A fitted model's guesses for possibly hypothetical materials:

amorphous Zn61Sn29Ba10 oxide by ML-r2SCAN+rVV10 (remark: a learned potential made the glass) => Young's modulus 94 GPa
amorphous W45Si34C21 at 2.098 g/cm³ by ML-r2SCAN+rVV10 (remark: a learned potential made the glass) => Young's modulus 179 GPa
amorphous B–Sr–Al–O (24.4 at.% B, 10.1 at.% Sr, 7.6 at.% Al and 58 at.% O) by ML-r2SCAN+rVV10 (remark: a learned potential made the glass) => Young's modulus 53 GPa
amorphous Se57Zr43 oxynitride with 35% N by ML-r2SCAN+rVV10 (remark: a learned potential made the glass) => Young's modulus 80 GPa
amorphous ZrSiSeS (atomic ratio Zr:Si:Se:S = 40:6:6:48) by ML-r2SCAN+rVV10 (remark: a learned potential made the glass) => Young's modulus 80 GPa
amorphous B61Si28C11 at 2.492 g/cm³ by ML-r2SCAN+rVV10 (remark: a learned potential made the glass) => Young's modulus 231 GPa
amorphous Zr–Ga–O (23.9 at.% Zr, 11.3 at.% Ga and 64.8 at.% O) by ML-r2SCAN+rVV10 (remark: a learned potential made the glass) => Young's modulus 132 GPa
amorphous B–Al–O–N (44.2 at.% B, 2.3 at.% Al, 20.9 at.% O and 32.6 at.% N) by ML-r2SCAN+rVV10 (remark: a learned potential made the glass) => Young's modulus 110 GPa
amorphous Al–Zn–O (28.7 at.% Al, 14.1 at.% Zn and 57.2 at.% O) by ML-r2SCAN+rVV10 (remark: a learned potential made the glass) => Young's modulus 128 GPa
amorphous FeSiN (atomic ratio Fe:Si:N = 10:81:9, 2.261 g/cc) by ML-r2SCAN+rVV10 (remark: a learned potential made the glass) => Young's modulus 123 GPa
amorphous Ta49Bi34Te17 oxide by ML-r2SCAN+rVV10 (remark: a learned potential made the glass) => Young's modulus 64 GPa
amorphous Si–Al–Zr–O–N (20.3 at.% Si, 13 at.% Al, 7.3 at.% Zr, 28.5 at.% O and 30.9 at.% N) by ML-r2SCAN+rVV10 (remark: a learned potential made the glass) => Young's modulus 167 GPa